# Properties predicted by machine learning for materials that may not exist (not calculations)

Q: What does ML-HSE06 + SOC give for an InGaAs (50% In)/InAsP (6.25% P) heterostructure, pseudomorphic on GaSb(001) (remark: this method failed a lab check)?
A: The hole barrier from the first layer into the second is 0.2 eV.

Task: estimate the ML-HSE06 + SOC result for an In0.25Al0.125Ga0.625As/AlAs heterostructure, pseudomorphic on GaAs(001) (remark: this method failed a lab check).
Answer: hole barrier from the first layer into the second 0.6 eV

Task: estimate the ML-HSE06 + SOC result for an InGaAs (37.5% In)/GaAsSb (62.5% Sb) heterostructure, pseudomorphic on InP(001) (remark: this method failed a lab check).
Answer: hole barrier from the first layer into the second -0.5 eV

Q: What does ML-HSE06 + SOC give for an InGaAs (56.25% In)/In0.0625Al0.9375As0.5P0.5 heterostructure, pseudomorphic on GaAs(001) (remark: this method failed a lab check)?
A: The hole barrier from the first layer into the second is 0.9 eV.

Task: estimate the ML-HSE06 + SOC result for an In0.625Al0.3125Ga0.0625P/In0.0625Al0.9375P0.625Sb0.375 heterostructure, pseudomorphic on GaAs(001) (remark: this method failed a lab check).
Answer: hole barrier from the first layer into the second -0.6 eV

Task: estimate the ML-HSE06 + SOC result for a MgZnO (25% Mg)/AlN heterostructure, pseudomorphic on Al0.25Ga0.75N(10−10) (remark: this method failed a lab check).
Answer: hole barrier from the first layer into the second 0.6 eV

Task: estimate the ML-HSE06 + SOC result for In0.25Ga0.75As0.8125P0.1875/GaAs on Si(001) (remark: this method failed a lab check).
Answer: hole barrier from the first layer into the second 0.0 eV

Task: estimate the ML-HSE06 + SOC result for an In0.125Al0.6875Ga0.1875N/In0.125Al0.375Ga0.5N heterostructure, pseudomorphic on GaN(0001) (remark: this method failed a lab check).
Answer: hole barrier from the first layer into the second -0.2 eV

Q: What does ML-HSE06 + SOC give for In0.875Ga0.125As/In0.4375Ga0.5625Sb on AlSb(001) (remark: this method failed a lab check)?
A: The hole barrier from the first layer into the second is -0.6 eV.

Task: estimate the ML-HSE06 + SOC result for a GaAs/Hg0.375Cd0.375Mg0.25S0.625Se0.375 heterostructure, pseudomorphic on InAs(001) (remark: this method failed a lab check).
Answer: hole barrier from the first layer into the second 1.1 eV

Task: estimate the ML-HSE06 + SOC result for an AlAsP (56.25% P)/AlAsP (93.75% P) heterostructure, pseudomorphic on AlAs0.5625P0.4375(001) (remark: this method failed a lab check).
Answer: hole barrier from the first layer into the second 0.1 eV

Q: What does ML-HSE06 + SOC give for an InAs/InGaAs (62.5% In) heterostructure, pseudomorphic on GaSb(001) (remark: this method failed a lab check)?
A: The hole barrier from the first layer into the second is -0.1 eV.